ML estimates for known or invented materials (not simulated directly)

We ran ML-r2SCAN+rVV10 on the La₃TaO₇(001)/TlCl(110) interface (remark: this method failed a lab check) and found that its ideal work of separation (W_sep) is 0.9 J m-2. When the SiB₃(010)/BaSe₃(100) interface, fit 4 is calculated with ML-r2SCAN+rVV10 (remark: this method failed a lab check), the ideal work of separation (W_sep) is 2.1 J m-2. When the TiO₂(101) (I4₁/amd)/Ta₂O₅(100) interface is calculated with ML-r2SCAN+rVV10 (remark: this method failed a lab check), the ideal work of separation (W_sep) is 1.2 J m-2. We ran ML-r2SCAN+rVV10 on the AgGaTe₂(101)/As₂SO₆(001) interface (remark: this method failed a lab check) and found that its ideal work of separation (W_sep) is 0.2 J m-2. When the ZnSiAs₂(110)/MgGeAs₂(001) interface is calculated with ML-r2SCAN+rVV10 (remark: this method failed a lab check), the ideal work of separation (W_sep) is 1.1 J m-2. We ran ML-r2SCAN+rVV10 on the WB(001)/WO₃(001) interface (remark: this method failed a lab check) and found that its ideal work of separation (W_sep) is 1.0 J m-2. When the TiB(210)/Pt₂Ge₃(100) interface is calculated with ML-r2SCAN+rVV10 (remark: this method failed a lab check), the ideal work of separation (W_sep) is 3.4 J m-2. When the RbLuO₂(101̄4)/AlAs(110) interface is calculated with ML-r2SCAN+rVV10 (remark: this method failed a lab check), the ideal work of separation (W_sep) is 0.8 J m-2.